A fitted model's guesses for real and hypothetical materials (not first-principles results)

With ML-DFT (r2SCAN), we obtain for Mn₂CoSiAgIr₃ (space group P3m1) a formation energy from the elements of -0.30 eV/atom. With ML-r²SCAN+U, we obtain for the (20-1) surface of BaNiFeF7 (space group P21/c) an ionization potential of 7.60 eV.